{"formula": "LuDyS2O6F2", "sg": "R3m, rhombohedral", "case": "H_i", "xc": "ML-hybrid DFT (HSE06)", "remark": "further charges may be stable; 4f levels left out", "(1+/0) defect level above the top of the valence band [eV]": 3.14}
{"formula": "Ruddlesden-Popper Zn2K3F7", "case": "S_F", "xc": "ML-hybrid DFT (HSE06)", "remark": "further charges may be stable", "(1+/0) defect level above the top of the valence band [eV]": 1.78}
{"formula": "CoInAg2O4", "sg": "P-3m1, trigonal", "case": "In_Ag", "xc": "ML-hybrid DFT (HSE06)", "remark": "further charges may be stable", "(1+/0) defect level above the top of the valence band [eV]": 1.18}
{"formula": "Sr3Ba3Sb2N2", "sg": "P63/mmc, hexagonal", "case": "C_Sb", "xc": "ML-hybrid DFT (HSE06)", "remark": "further charges may be stable", "(1+/0) defect level above the top of the valence band [eV]": 0.47}
{"formula": "AgZn3InS5", "sg": "P1", "case": "Al on Zn's site", "xc": "ML-DD-RSH-CAM", "remark": "further charges may be stable", "(1+/0) defect level above the top of the valence band [eV]": 3.01}
{"formula": "PdLi2O2", "sg": "Immm, orthorhombic", "case": "N_O", "xc": "ML-hybrid DFT (HSE06)", "remark": "further charges may be stable", "(1+/0) defect level above the top of the valence band [eV]": 0.20}
{"formula": "yttrium tantalate (YTaO4)", "sg": "P2/c, monoclinic", "case": "Ta_i", "xc": "ML-r2SCAN with HSE06 band edges", "remark": "further charges may be stable", "(1+/0) defect level above the top of the valence band [eV]": 4.40}
{"formula": "AsSP", "sg": "P21/m, monoclinic", "case": "P_S", "xc": "ML-r2SCAN+rVV10 with HSE06 band edges", "remark": "further charges may be stable", "(1+/0) defect level above the top of the valence band [eV]": 0.14}
{"formula": "zinc zirconate (ZnZrO3)", "sg": "Pnma, orthorhombic", "case": "Zr_i", "xc": "ML-hybrid DFT (HSE06)", "remark": "further charges may be stable", "(1+/0) defect level above the top of the valence band [eV]": 4.57}
{"formula": "ZrGaMgN3", "sg": "R3m, rhombohedral", "case": "Mg_i", "xc": "ML-r2SCAN with HSE06 band edges", "remark": "further charges may be stable", "(1+/0) defect level above the top of the valence band [eV]": 2.78}
{"formula": "Sr2Zr3O8", "sg": "C2/m", "case": "Ir on Zr's site", "xc": "ML-r2SCAN with HSE06 band edges", "remark": "further charges may be stable", "(1+/0) defect level above the top of the valence band [eV]": 1.99}
{"formula": "chalcopyrite SnMgSb2", "case": "Eu_Sn", "xc": "ML-DD-RSH-CAM", "remark": "further charges may be stable", "(1+/0) defect level above the top of the valence band [eV]": 0.08}
{"formula": "BeMg4S5", "sg": "I-4m2, tetragonal", "case": "S_i", "xc": "ML-hybrid DFT (HSE06)", "remark": "further charges may be stable", "(1+/0) defect level above the top of the valence band [eV]": 0.69}
{"formula": "Ba3MgNb2O9", "sg": "P-3m1", "case": "F on O's site", "xc": "ML-r2SCAN with HSE06 band edges", "remark": "further charges may be stable", "(1+/0) defect level above the top of the valence band [eV]": 3.91}
{"formula": "Cd2OS", "sg": "I-42d", "case": "Cd on S's site", "xc": "ML-r2SCAN with HSE06 band edges", "remark": "further charges may be stable", "(1+/0) defect level above the top of the valence band [eV]": 1.25}
{"formula": "Ag3SbSe2S2", "sg": "C2, monoclinic", "case": "H_i", "xc": "ML-r2SCAN+rVV10 with HSE06 band edges", "remark": "further charges may be stable", "(1+/0) defect level above the top of the valence band [eV]": 0.93}
{"formula": "zinc selenide (ZnSe)", "sg": "P63mc, hexagonal", "case": "Zn_Se", "xc": "ML-hybrid DFT (HSE06)", "remark": "further charges may be stable", "(1+/0) defect level above the top of the valence band [eV]": 1.55}
{"formula": "Ba2GeSe4", "sg": "Ama2", "case": "Ge vacancy", "xc": "ML-r2SCAN+rVV10 with HSE06 band edges", "remark": "further charges may be stable", "(1+/0) defect level above the top of the valence band [eV]": 1.21}
{"formula": "Bi2S6O21", "sg": "P-1, triclinic", "case": "F_O", "xc": "ML-hybrid DFT (HSE06)", "remark": "further charges may be stable", "(1+/0) defect level above the top of the valence band [eV]": 3.07}
{"formula": "Cu2GaAlSe4", "sg": "I-42m", "case": "Zn on Cu's site", "xc": "ML-r2SCAN with HSE06 band edges", "remark": "further charges may be stable", "(1+/0) defect level above the top of the valence band [eV]": 1.37}
{"formula": "NdCs3O3", "sg": "C2/m, monoclinic", "case": "C_Cs", "xc": "ML-hybrid DFT (HSE06)", "remark": "further charges may be stable; 4f levels left out", "(1+/0) defect level above the top of the valence band [eV]": 2.63}
{"formula": "ZnCd7Te8", "sg": "F-43m, cubic", "case": "vanadium substitutional on cadmium", "xc": "ML-r2SCAN+rVV10 with HSE06 band edges", "remark": "further charges may be stable", "(1+/0) defect level above the top of the valence band [eV]": 0.78}
{"formula": "lithium hexafluoroantimonate (LiSbF6)", "sg": "R-3, rhombohedral", "case": "Te_Sb", "xc": "ML-DD-RSH-CAM", "remark": "further charges may be stable", "(1+/0) defect level above the top of the valence band [eV]": 7.43}
{"formula": "CaSr3O4", "sg": "Cmmm, orthorhombic", "case": "vanadium substitutional on calcium", "xc": "ML-hybrid DFT (HSE06)", "remark": "further charges may be stable", "(1+/0) defect level above the top of the valence band [eV]": 3.02}